These calculated values have been blurred a little, so none is exact.

Result for a-Ni$_{0.50}$Si$_{0.50}$/Si (contact sample 3, dopant: B_Si, plane 2, site 1, NN: 4 Si), approximate HSE06+SOC level, segregation energy from the bulk: -0.34 eV.
The approximate HSE result for the binding energy (positive if they attract) (between neutral defects) of the Cl–F complex (Cl$_{O}$–F$_{O}$) in β-Ga$_2$O$_3$ is about -0.5 eV.
For the Mg–Mg complex (Mg$_{Al}$–Mg$_{Al}$) in rhombohedral LaAlO$_3$ (R$\bar{3}$c) (remark: the host may rearrange around Mg_Al–Mg_Al(+2)), approximate PBE0 gives the binding energy (positive if they attract) (Mg_Al(+1) + Mg_Al(+1) → Mg_Al–Mg_Al(+2)) as about 0.76 eV.
Approximate r²SCAN segregation energy at the deepest site for Ag with Rh in solid solution (900 K): -0.3 eV.
If approximate r2SCAN+rVV10 with HSE06 band edges is used for lutetium oxide (110) with a hexagonal niobium nitride (10$\bar{1}$0) overlayer (remark: this method failed a lab check: a barrier's change between two metals on one substrate), the resulting hole barrier is about 3.29 eV.
Result for a bilayer with PtTeSe on top of W$_{0.75}$Mo$_{0.25}$S$_2$ (remark: this method failed a lab check: barrier for holes), approximate r2SCAN+rVV10 with HSE06 band edges level, hole barrier from the lower sheet into the upper: -0.16 eV.
System: the S–Sn complex (S$_{O}$–Sn$_{Zn}$) in wurtzite ZnO (P6$_3$mc) (remark: the host may rearrange around S_O(+2)); functional: approximate HSE; binding energy (positive if they attract) (Fermi level at the valence band's top): -0.15 eV.
The approximate PBE0 functional places the binding energy (positive if they attract) (v_Be(-2) + v_O(0) → v_Be–v_O(-2)) for a beryllium–oxygen divacancy (V$_{Be}$–V$_{O}$) in alpha-BeO at about 0.38 eV.
